Calculated results with some random noise added

polar orthorhombic HfO2 in Pca21, La_Hf-Ta_Hf complex / approximate HSE06 (remark: some electrons of La_Hf–Ta_Hf(-6) may be the host's own; La_Hf–Ta_Hf(-6) may not be converged; some electrons of Ta_Hf(-5) may be the host's own; Ta_Hf(-5) may not be converged) / reaction energy gain for La_Hf(-1) + Ta_Hf(-5) → La_Hf–Ta_Hf(-6) -0.6 eV